amorphous Al70Zr23Sr7 oxide by ML-r2SCAN+rVV10 (remark: a learned potential made the glass) => formation energy per atom -3.3 eV atom⁻¹